Machine-learning estimates, not calculations

1. Pm-3m SrTl(110) on I-42d MgGeAs2(001): ML-r2SCAN+rVV10 (remark: this method failed a lab check: work of separation) interface separation energy 1.47 J/m2
2. PbCl2(100) grown on MgO(100): ML-r2SCAN+rVV10 interface separation energy 0.27 J/m2
3. Pt2Ge3(100) grown on NiS(11-20): ML-r2SCAN+rVV10 interface separation energy 1.69 J/m2
4. hexagonal GaN(10-10) grown on BaSe(100): ML-r2SCAN+rVV10 interface separation energy 0.7 J/m2